Properties predicted by machine learning for known or invented materials (not simulated directly)

Q: What does ML-DFT-r2SCAN give for MgFe2Al9 (space group P6/mmm)?
A: The mean linear CTE at 300 K is 12 ppm/K.